Crystal & Symmetry & System & Theory & Remark & Result \\
\hline
ordered BeGe$_{0.125}$Si$_{0.875}$Sb$_{2}$ & I$\bar{4}$, no. 82 & - & ML-HSEsol & - & estimated band gap 0.71 eV \\
zirconium(IV) fluoride & P2$_{1}$/c, no. 14 & S at the F position (S$_{F}$) & ML-DD-RSH-CAM & further charges may be stable & transition level above valence band (+1/0) 5.89 eV \\
Rb3Y3PuO9 & Pmma & - & ML-r²SCAN+U & - & formation energy -3.05 eV/atom \\
double-layer Sr$_{2}$CoO$_{2}$Cl$_{2}$ & - & - & ML-r²SCAN+rVV10 & this method failed a lab check & work of separation 0.367 J/m² \\
β-Al0.25In0.5Ga1.25O3/β-AlGaO3 on β-Al0.5In0.25Ga1.25O3(001) & - & - & an ML model of a dielectric-dependent hybrid + spin-orbit coupling & this method failed a lab check & electron barrier from the first layer into the second 1.02 eV \\
Cs2Sr2O3 & C2/m & - & ML-r²SCAN+rVV10 & - & hole mass 3.7 m_e \\
Cs$_{5}$Sb$_{8}$ & P2$_{1}$/c, no. 14 & - & ML-r²SCAN+D4 & - & estimated band gap 0.87 eV \\
C$_{3}$H$_{8}$MgN$_{2}$O$_{6}$ & P2$_{1}$2$_{1}$2$_{1}$, no. 19 & - & ML-r²SCAN+rVV10 & - & hole mass 9.7 m_e \\
a-HfO$_{2}$ with a Mo$_{3}$W metal gate & - & - & ML-r²SCAN & a learned potential made the glass & unrelaxed work of separation 2.75 J/m² \\
monocalcium ferrite & P2$_{1}$/m, no. 11 & Fe–Ca antisite pair, charge: 0 & ML-r²SCAN & - & energy to exchange two nearby atoms 3.01 eV \\
Fe4Au3Zn2 & C2/m & - & ML-r²SCAN & - & plasma frequency 5.54 eV \\
Ti$_{3}$IrPd$_{2}$ & P4/mmm, no. 123 & - & ML-r²SCAN & - & formation energy -0.67 eV/atom \\
C$_{12}$H$_{9}$BrB$_{4}$O & P$\bar{1}$, no. 2 & - & ML-r²SCAN+rVV10 & - & formation energy -0.16 eV/atom \\
germanous chloride & P6$_{3}$mc, no. 186 & - & ML-r²SCAN+rVV10 & - & bulk modulus 17.6 GPa \\
Pd(111)–monolayer PtTe$_{2}$ interface & - & - & ML-r²SCAN+rVV10 with HSE06 band edges & this method failed a lab check & electron barrier 1.03 eV \\
Ga3Se8 & R-3 & (01-12) surface & ML-RPBE & - & adsorption energy of OH by RPBE 0.84 eV \\